Machine-learning estimates

[ML-r2SCAN] BaMgPtZn2 (Imm2, No. 44): permittivity at 633 nm (ε2) = 11.5